Machine-learning estimates for known or invented materials (not calculations):

With ML-r2SCAN+U, we obtain for HgNiPt3O8 in R-3m (at 300 K) a κ<sub>lat</sub> without phonon-isotope scattering of 15 W/mK.
Calculations on ordered Ba<sub>3</sub>Sc<sub>2</sub>TlSb<sub>0.5</sub>P<sub>4.5</sub> in C2 with ML-r2SCAN+rVV10 yield an isotopically pure average lattice thermal conductivity at 300 K (r2SCAN, BTE) of 1.1 W/mK.
With ML-r2SCAN meta-GGA, we obtain for KTlSe3 in Cmc21 (temperature: 300) an isotopically pure average lattice thermal conductivity at 300 K (r2SCAN, BTE) of 0.4 W/mK.
With ML-r2SCAN meta-GGA, we obtain for La2MgSnHBrO6 in P63mc an isotopically pure average lattice thermal conductivity at 300 K (r2SCAN, BTE) of 4 W/mK.
Calculations on CsAlGa<sub>6</sub>As<sub>6</sub> in P-4 (for T = 300 K) with ML-r2SCAN+rVV10 yield a κ<sub>lat</sub> without phonon-isotope scattering of 6 W/mK.
Calculations on Ni<sub>6</sub>GeO<sub>8</sub> in Fm-3m (for T = 300 K) with ML-r2SCAN meta-GGA yield a κ<sub>lat</sub> without phonon-isotope scattering of 17 W/mK.
With ML-r2SCAN meta-GGA, we obtain for Lu<sub>2</sub>SnS<sub>4</sub> in Pbcn (temperature: 300) an isotopically pure average lattice thermal conductivity at 300 K (r2SCAN, BTE) of 1.2 W/mK.
Calculations on Tl<sub>4</sub>Sn<sub>5</sub>S<sub>12</sub> in P-1 (for T = 300 K) with ML-r2SCAN meta-GGA yield a κ<sub>lat</sub> without phonon-isotope scattering of 0.5 W/mK.
Calculations on Li<sub>2</sub>GeS<sub>3</sub> (lithium metathiogermanate) in C2 with ML-r2SCAN meta-GGA yield an isotopically pure average lattice thermal conductivity at 300 K (r2SCAN, BTE) of 5 W/mK.
With ML-r2SCAN meta-GGA, we obtain for As<sub>2</sub>O<sub>3</sub> (arsenic(III) oxide) in P2<sub>1</sub>/c (for T = 300 K) a κ<sub>lat</sub> without phonon-isotope scattering of 1.9 W/mK.
Calculations on MgCo<sub>4</sub>(P<sub>2</sub>O<sub>7</sub>)<sub>4</sub> in P1 (for T = 300 K) with ML-r2SCAN+U yield a κ<sub>lat</sub> without phonon-isotope scattering of 2.4 W/mK.
With ML-r2SCAN+rVV10, we obtain for Sr<sub>3</sub>ZnO<sub>4</sub> in Pnma (temperature: 300) an isotopically pure average lattice thermal conductivity at 300 K (r2SCAN, BTE) of 2.7 W/mK.
With ML-r2SCAN meta-GGA, we obtain for LaAgOS in P4/nmm (at 300 K) a κ<sub>lat</sub> without phonon-isotope scattering of 1.8 W/mK.
With ML-r2SCAN meta-GGA, we obtain for Hf<sub>3</sub>SnO<sub>8</sub> in P2 an isotopically pure average lattice thermal conductivity at 300 K (r2SCAN, BTE) of 12 W/mK.
Calculations on CoRhSnS4 in Imma (at 300 K) with ML-r2SCAN meta-GGA yield a κ<sub>lat</sub> without phonon-isotope scattering of 11 W/mK.
Calculations on RbGdP<sub>2</sub>S<sub>6</sub> in P-1 (for T = 300 K) with ML-r2SCAN+rVV10 yield a κ<sub>lat</sub> without phonon-isotope scattering of 0.9 W/mK.
Calculations on SrSbAsO<sub>6</sub> in P312 (for T = 300 K) with ML-r2SCAN meta-GGA yield a κ<sub>lat</sub> without phonon-isotope scattering of 10 W/mK.
Calculations on Ge<sub>3</sub>As<sub>4</sub> in Pnma (temperature: 300) with ML-r2SCAN meta-GGA yield an isotopically pure average lattice thermal conductivity at 300 K (r2SCAN, BTE) of 11 W/mK.
Calculations on rhombohedral LiLaSe₂ in R3̄m (at 300 K) with ML-r2SCAN meta-GGA yield a κ<sub>lat</sub> without phonon-isotope scattering of 1.5 W/mK.
Calculations on NaTlHgF<sub>6</sub> in P4<sub>2</sub>nm (temperature: 300) with ML-r2SCAN meta-GGA yield an isotopically pure average lattice thermal conductivity at 300 K (r2SCAN, BTE) of 1.0 W/mK.
With ML-r2SCAN meta-GGA, we obtain for Cs4SrP2 in R-3m (temperature: 300) an isotopically pure average lattice thermal conductivity at 300 K (r2SCAN, BTE) of 0.5 W/mK.
With ML-r2SCAN meta-GGA, we obtain for Al2WO6 in P42/mnm (at 300 K) a κ<sub>lat</sub> without phonon-isotope scattering of 14 W/mK.
Calculations on Sc2Si2O7 in C2/m (at 300 K) with ML-r2SCAN meta-GGA yield a κ<sub>lat</sub> without phonon-isotope scattering of 10 W/mK.
Calculations on Ca<sub>4</sub>Mn<sub>2</sub>SnPb<sub>2</sub>Se<sub>9</sub> in Pbcm (for T = 300 K) with ML-r2SCAN+rVV10 yield a κ<sub>lat</sub> without phonon-isotope scattering of 0.9 W/mK.
Calculations on CuCrTiS<sub>4</sub> in P2 with ML-r2SCAN+rVV10 yield an isotopically pure average lattice thermal conductivity at 300 K (r2SCAN, BTE) of 4 W/mK.
With ML-r2SCAN+U, we obtain for CaMn<sub>3</sub>Mo<sub>2</sub>F<sub>14</sub> in Pna2<sub>1</sub> (for T = 300 K) a κ<sub>lat</sub> without phonon-isotope scattering of 1.4 W/mK.
Calculations on K<sub>2</sub>Hf<sub>2</sub>S<sub>5</sub> in C2/c with ML-r2SCAN meta-GGA yield an isotopically pure average lattice thermal conductivity at 300 K (r2SCAN, BTE) of 1.4 W/mK.
Calculations on TlPt<sub>2</sub>Se<sub>3</sub> in R-3m with ML-r2SCAN+rVV10 yield an isotopically pure average lattice thermal conductivity at 300 K (r2SCAN, BTE) of 3.1 W/mK.
Calculations on ZnGa<sub>2</sub>Se<sub>2</sub>O<sub>2</sub> in C2 with ML-r2SCAN+rVV10 yield an isotopically pure average lattice thermal conductivity at 300 K (r2SCAN, BTE) of 10 W/mK.
Calculations on MgAlON in Pca2<sub>1</sub> with ML-r2SCAN meta-GGA yield an isotopically pure average lattice thermal conductivity at 300 K (r2SCAN, BTE) of 69 W/mK.
Calculations on Bi2Te3 in R-3m (at 300 K) with ML-r2SCAN meta-GGA yield a κ<sub>lat</sub> without phonon-isotope scattering of 1.6 W/mK.
Calculations on Ta<sub>2</sub>Sb<sub>4</sub>Te<sub>6</sub>O<sub>21</sub> in R3m (for T = 300 K) with ML-r2SCAN meta-GGA yield a κ<sub>lat</sub> without phonon-isotope scattering of 1.0 W/mK.